## Sr3In3Ni2Sn6Sb7Pd2 [R3m]
ML-r²SCAN+rVV10 results
plasma frequency: 2.5 eV